triclinic FePt4Al5 (P-1, #2) was studied in ML-r2SCAN, where its plasma frequency equals 4.0 eV.